- LaSbS$_2$Br$_2$ [P2$_1$/c]: ML-r2SCAN+rVV10 hole effective mass m$_h$* 2.3 m_e
- K$_2$TiO$_3$ (potassium metatitanate) [Pnma]: ML-r²SCAN hole effective mass m$_h$* 5 m_e
- Cd$_3$Bi$_2$S$_2$Cl$_8$ [I222]: ML-r2SCAN+rVV10 hole effective mass m$_h$* 4 m_e
- Al$_2$ScLa$_3$O$_9$ [P$\bar{3}$]: ML-r²SCAN hole effective mass m$_h$* 2.1 m_e